A fitted model's guesses for real and hypothetical materials:

With ML-r²SCAN, we obtain for a (100)-oriented Ca₃HfO₅ surface (space group P2₁/c, No. 14) (from the bulk band edges) an ionization potential of 4.55 eV.

Calculations on a (110)-oriented BCuGdO₅Ra surface (space group P4bm, No. 100) (from the bulk band edges) with ML-r²SCAN+U yield an ionization potential of 4.73 eV.

With ML-r²SCAN, we obtain for a (110)-oriented Li₂MnSe₄Sn surface (space group I4̄, No. 82) (from the bulk band edges) an ionization potential of 6.20 eV.

With ML-HSE, we obtain for the (01-15) surface of Mg3NiO4 (space group R-3m) (from the bulk band edges) an ionization potential of 5.76 eV.

With ML-HSE, we obtain for a (110)-oriented Ag₂CaGeS₄ surface (space group P4̄2m, No. 111) (from the bulk band edges) an ionization potential of 5.84 eV.

With ML-r²SCAN, we obtain for a (302̄)-oriented F₂MnSe surface (space group P2₁/c, No. 14) (from the bulk band edges) an ionization potential of 5.49 eV.

With ML-HSE, we obtain for a (011̄)-oriented BeGe₂H₄N₈O₂ surface (space group P1̄, No. 2) (from the bulk band edges) an ionization potential of 7.57 eV.

With ML-r²SCAN+U, we obtain for a (012)-oriented Ge₂NiO₃₂Ti₁₃ surface (space group Immm, No. 71) (from the bulk band edges) an ionization potential of 7.43 eV.

Calculations on a (100)-oriented manganese(III) oxide surface (space group C2/m, No. 12) (from the bulk band edges) with ML-HSE yield an ionization potential of 6.11 eV.

Calculations on a (111̄)-oriented sodium orthoniobate surface (space group P2/c, No. 13) (from the bulk band edges) with ML-HSE yield an ionization potential of 6.28 eV.

Calculations on a (0001)-oriented O₈Sn₃Sr₂ surface (space group R3̄m, No. 166) (from the bulk band edges) with ML-r²SCAN yield an ionization potential of 3.70 eV.

With ML-r²SCAN, we obtain for a (112)-oriented CaLiN surface (space group P4₂/mmc, No. 131) (from the bulk band edges) an ionization potential of 2.62 eV.